Estimates, from a fitted model

# ML-estimated heat of formation [eV/atom]; ML-estimated highest phonon frequency [meV]
PbSe0.97S0.03: -0.50, 5.83
ZnIr [Fm-3m, #225]: -0.23, 25.1
Ba2ZnSeO6: -2.18, 91.5
ScCu3F9: -2.57, 79.8
Hf3Cu3BN7: -0.92, 133
Lu2Se3: -2.02, 24.7
TiNi2Ge: -0.57, 30.5
Rb9NdAs4: -0.60, 21.4
CdPdCl4: -0.96, 43.0
NbPd4: -0.32, 25.6
PB3O6: -2.45, 205
Li13Ge4: -0.36, 53.1
SiNiW2: -0.25, 51.6
InS9P3: -0.38, 75.9
Ba3MnZn3C6O20: -2.08, 182
Na0.95Rb0.05AlH4: -0.20, 217
Zr0.8Hf0.2N0.8: -1.77, 68.6
Na2SnF6 (sodium hexafluorostannate): -2.92, 74.8
Ce3Sb11: -0.64, 20.2
Zn(BBr4)Br: -0.86, 90.2
Sm3GaAg2F14: -3.36, 70.7
InPd3: -0.48, 24.8
CoB2O4 (cobalt metaborate): -2.35, 147
TiCo2P: -0.80, 46.3
ZrH5C5O3: -0.72, 436
HfSiSe4: -1.01, 56.3
Mg2GeH2O5: -2.22, 330
NbP2 (niobium diphosphide): -0.77, 56.2
Pr3TiO [Pnma, #62]: -1.21, 41.0
Mn3Ge11 [Immm, #71]: -0.03, 33.3
Sb3Te4Br: -0.20, 19.9
Y3SbTe7: -1.13, 22.2